Estimates for ideal, clean interfaces

Zn (0001) on TiB (210) was studied in estimated r²SCAN+rVV10 (remark: this method has passed no lab check, and failed one on pairs that react), where its W_sep equals 2.64 J/m2. a film of KTbS2 (10-14) on BaHfN2 (001) was studied in estimated r²SCAN+rVV10, where its W_sep equals 1.06 J/m2. a film of SrPd5 (10-10) on RuS2 (100) was studied in estimated r²SCAN+rVV10 (remark: this method failed a lab check: work of separation), where its W_sep equals 2.03 J/m2. a film of TiAlN2 (001) [rock salt (100)] on RuB2 (110) was studied in estimated r²SCAN+rVV10, where its W_sep equals 2.81 J/m2.